| Crystal | Method | Remark | Hole barrier from the first layer into the second [eV] |
|---|---|---|---|
| In₀.₁₈₇₅Ga₀.₈₁₂₅As₀.₂₅Sb₀.₇₅–In₀.₀₆₂₅Ga₀.₉₃₇₅As₀.₆₈₇₅Sb₀.₃₁₂₅ heterointerface, (001) orientation, at the in-plane lattice constant of GaSb | ML-HSE06+SOC | this method failed a lab check | 0.04 |
| gallium arsenide–In₀.₈₇₅Ga₀.₁₂₅As₀.₁₂₅P₀.₈₇₅ heterointerface, (001) orientation, at the in-plane lattice constant of InP | ML-HSE06+SOC | this method failed a lab check | 0.51 |
| AlAs0.625P0.1875Sb0.1875/MgS on GaAs(110) | ML-HSE06+SOC | this method failed a lab check | 2.54 |
| In₀.₁₂₅Ga₀.₈₇₅As₀.₀₆₂₅Sb₀.₉₃₇₅–InAs₁₋ₓPₓ (x = 0.9375) heterointerface, (001) orientation, at the in-plane lattice constant of ZnS₀.₂₅Te₀.₇₅ | ML-HSE06+SOC | this method failed a lab check | 1.21 |
| zinc telluride–CdS₁₋ₓTeₓ (x = 0.125) heterointerface, (001) orientation, at the in-plane lattice constant of InP | ML-HSE06+SOC | this method failed a lab check | 1.06 |
| In₀.₃₁₂₅Al₀.₆₈₇₅As₀.₁₈₇₅P₀.₈₁₂₅–gallium arsenide heterointerface, (110) orientation, at the in-plane lattice constant of Ge | ML-HSE06+SOC | this method failed a lab check | -0.73 |
| InₓGa₁₋ₓAs (x = 0.5625)–CdS₁₋ₓSeₓ (x = 0.25) heterointerface, (001) orientation, at the in-plane lattice constant of InP | ML-HSE06+SOC | this method failed a lab check | 1.16 |
| ZnS₀.₀₆₂₅Se₀.₈₇₅Te₀.₀₆₂₅–In₀.₂₅Ga₀.₇₅As₀.₅Sb₀.₅ heterointerface, (110) orientation, at the in-plane lattice constant of InP | ML-HSE06+SOC | this method failed a lab check | -1.23 |
| HgₓMg₁₋ₓTe (x = 0.5)–CdSe₁₋ₓTeₓ (x = 0.9375) heterointerface, (001) orientation, at the in-plane lattice constant of CdTe | ML-HSE06+SOC | this method failed a lab check | -0.03 |
| gallium arsenide–In₀.₅Al₀.₃₇₅Ga₀.₁₂₅As heterointerface, (001) orientation, at the in-plane lattice constant of InP | ML-HSE06+SOC | this method failed a lab check | 0.37 |
| AlₓGa₁₋ₓN (x = 0.9375)–InₓGa₁₋ₓN (x = 0.125) heterointerface, (0001) orientation, at the in-plane lattice constant of GaN | ML-HSE06+SOC | this method failed a lab check | -0.67 |
| Al0.9375Ga0.0625As0.75Sb0.25/AlP0.4375Sb0.5625 on InP(001) | ML-HSE06+SOC | this method failed a lab check | -0.08 |
| InₓGa₁₋ₓAs (x = 0.5625)–In₀.₀₆₂₅Al₀.₂₅Ga₀.₆₈₇₅P heterointerface, (001) orientation, at the in-plane lattice constant of GaAs | ML-HSE06+SOC | this method failed a lab check | 0.65 |
| In0.375Ga0.625As/InAs0.25P0.75 on InP(001) | ML-HSE06+SOC | this method failed a lab check | 0.32 |
| AlₓGa₁₋ₓP (x = 0.9375)–InₓGa₁₋ₓAs (x = 0.75) heterointerface, (001) orientation, at the in-plane lattice constant of GaSb | ML-HSE06+SOC | this method failed a lab check | -0.39 |
| AlAs0.8125Sb0.1875/AlAs0.5625P0.4375 on Al0.9375Ga0.0625As(001) | ML-HSE06+SOC | this method failed a lab check | 0.53 |